Formula  Space group  Case  Method  Result
La23Ho5ZnSe36  P-3m1  (20-21) surface  ML-r²SCAN  surface energy γ 0.6 J/m²
Pb (111) on a MgWO4 (−111) substrate  -  -  ML-r2SCAN+rVV10 with HSE06 band edges  Ec − EF at the interface 0.4 eV